Surrogate-model predictions

1. Mo3Al2C(110) (P4132)/SiC2N4(110) (Pn-3m) stack: ML-predicted r²SCAN+rVV10 (remark: this method failed a lab check: work of separation) work per unit area to separate the interface into two free surfaces 1.09 J/m^2
2. P63/mcm Sc5Si3(0001) on Fm-3m CaF2(111): ML-predicted r²SCAN+rVV10 (remark: this method failed a lab check: work of separation) work per unit area to separate the interface into two free surfaces 0.89 J/m^2
3. NbTe4(111) (P4/mcc)/GaF3(0001) (R-3c) stack: ML-predicted r²SCAN+rVV10 (remark: this method failed a lab check: work of separation) work per unit area to separate the interface into two free surfaces 0.73 J/m^2
4. Hf2N2S(0001) (P-3m1)/BaZrN2(001) (P4/nmm) stack: ML-predicted r²SCAN+rVV10 work per unit area to separate the interface into two free surfaces 0.82 J/m^2
5. W(111) (Im-3m)/RbErO2(0001) (R-3m) stack: ML-predicted r²SCAN+rVV10 (remark: this method failed a lab check: work of separation) work per unit area to separate the interface into two free surfaces 0.43 J/m^2
6. W(110) (Pm-3n)/NbGe2(10-10) (P6222) stack: ML-predicted r²SCAN+rVV10 work per unit area to separate the interface into two free surfaces 5.18 J/m^2
7. Pd7Se4(010) (P21212)/FePt(101) (P4/mmm) stack: ML-predicted r²SCAN+rVV10 work per unit area to separate the interface into two free surfaces 2.27 J/m^2
8. Ce(001) on Ta2Si(101) (CuAl2 structure): ML-predicted r²SCAN+rVV10 (remark: this method has passed no lab check, and failed one on pairs that react) reversible work per unit area to separate the interface into two free surfaces 3.13 J/m^2
9. TiSi(001) with a Mo(110) overlayer: ML-predicted r²SCAN+rVV10 (remark: this method has passed no lab check, and failed one on pairs that react) reversible work per unit area to separate the interface into two free surfaces 3.87 J/m^2
10. TaS2(0001) (P63/mmc)/InSe(0001) (P63/mmc) stack: ML-predicted r²SCAN+rVV10 (remark: this method failed a lab check: work of separation) work per unit area to separate the interface into two free surfaces 0.28 J/m^2
11. Li2AgSb(100) (F-43m)/Ag3PS4(100) (Pmn21) stack: ML-predicted r²SCAN+rVV10 work per unit area to separate the interface into two free surfaces 1.1 J/m^2
12. P-6m2 TaN(10-11) on Pm-3m HfIr3(100): ML-predicted r²SCAN+rVV10 work per unit area to separate the interface into two free surfaces 5.44 J/m^2
13. BaGeF6(11-20) (R-3m)/CaMg2Bi2(0001) (P-3m1) stack: ML-predicted r²SCAN+rVV10 work per unit area to separate the interface into two free surfaces 0.58 J/m^2
14. NiB(010) (Cmcm)/BaNb4O6(100) (P4/mmm) stack: ML-predicted r²SCAN+rVV10 work per unit area to separate the interface into two free surfaces 3.5 J/m^2
15. VRh3(100) (Pm-3m)/BaO(100) (Fm-3m) stack: ML-predicted r²SCAN+rVV10 (remark: this method failed a lab check: work of separation) work per unit area to separate the interface into two free surfaces 2.12 J/m^2
16. P21 Te2O5(10-1) on P-6m2 InSe(0001): ML-predicted r²SCAN+rVV10 work per unit area to separate the interface into two free surfaces 0.21 J/m^2
17. LaRh2(111) (Fd-3m)/Ge(111) (Fd-3m) stack: ML-predicted r²SCAN+rVV10 (remark: this method failed a lab check: work of separation) work per unit area to separate the interface into two free surfaces 2.41 J/m^2
18. P-3m1 Ti2O(0001) on P-3m1 SiTe2(10-10): ML-predicted r²SCAN+rVV10 work per unit area to separate the interface into two free surfaces 2.97 J/m^2
19. baddeleyite-structured ZrO2(001) with an Al3Sc(111) overlayer: ML-predicted r²SCAN+rVV10 (remark: this method failed a lab check: a work of adhesion's change between two substrates) reversible work per unit area to separate the interface into two free surfaces 1.54 J/m^2
20. PtSi(011) with a Pb(111) overlayer: ML-predicted r²SCAN+rVV10 (remark: this method has passed no lab check, and failed one on pairs that react) reversible work per unit area to separate the interface into two free surfaces 1.34 J/m^2
21. CoSn2(101) (I4/mcm)/TiGe2(111) (Fddd) stack: ML-predicted r²SCAN+rVV10 work per unit area to separate the interface into two free surfaces 1.83 J/m^2
22. MoSi2(101) (I4/mmm)/SrN6(011) (Fddd) stack: ML-predicted r²SCAN+rVV10 (remark: this method failed a lab check: work of separation) work per unit area to separate the interface into two free surfaces 0.6 J/m^2
23. P63/mmc Ti(0001) on R-3 MnTiO3(10-14): ML-predicted r²SCAN+rVV10 (remark: this method failed a lab check: work of separation) work per unit area to separate the interface into two free surfaces 3.28 J/m^2
24. Hf(0001) (P63/mmc)/AlWO4(20-1) (C2/m) stack: ML-predicted r²SCAN+rVV10 (remark: this method failed a lab check: work of separation) work per unit area to separate the interface into two free surfaces 3.22 J/m^2